Estimated by a model fitted to DFT

P63/mmc MoTe2(0001) covered by P4/nmm ZrSiS(001)
functional: surrogate r2SCAN+rVV10
remark: this method failed a lab check: work of separation
work of separation W_sep: 0.32 J/m²

Im-3m Fe(110) covered by Pm-3m HfRu(100)
functional: surrogate r2SCAN+rVV10
work of separation W_sep: 4.36 J/m²

Pca21 ZrO2(100) covered by P-3m1 TiSe2(0001)
functional: surrogate r2SCAN+rVV10
remark: this method failed a lab check: work of separation
work of separation W_sep: 0.3 J/m²

Fm-3m SrS(100) on Cmcm SnSe(111)
functional: surrogate r2SCAN+rVV10
work of separation W_sep: 0.46 J/m²

F-43m GaSb(100) covered by Fm-3m ThGe(100)
functional: surrogate r2SCAN+rVV10
remark: this method failed a lab check: work of separation
work of separation W_sep: 1.49 J/m²

I-42d ZnSnAs2(110) on Fm-3m LiI(110)
functional: surrogate r2SCAN+rVV10
work of separation W_sep: 0.59 J/m²

Fd-3m NdMg2(111) covered by P63/mmc Ti(0001)
functional: surrogate r2SCAN+rVV10
work of separation W_sep: 2.67 J/m²

Cmce Ba5Sb4(201) covered by Fm-3m Ir(110)
functional: surrogate r2SCAN+rVV10
remark: this method failed a lab check: work of separation
work of separation W_sep: 2.74 J/m²

Al3Sc(111)–rock salt-structured TaN(110) interface
functional: surrogate r2SCAN+rVV10
remark: this method has passed no lab check, and failed one on pairs that react
work of separation W_sep: 3.29 J/m²

Pm-3m TbHg(111) covered by I4/mcm Ta2Si(211)
functional: surrogate r2SCAN+rVV10
work of separation W_sep: 2.95 J/m²

Fm-3m Co2FeAl(111) covered by C2/m TaAs2(20-1)
functional: surrogate r2SCAN+rVV10
work of separation W_sep: 3.06 J/m²

P6/mmm YbSi2(10-11) covered by Fm-3m Al(111)
functional: surrogate r2SCAN+rVV10
work of separation W_sep: 1.44 J/m²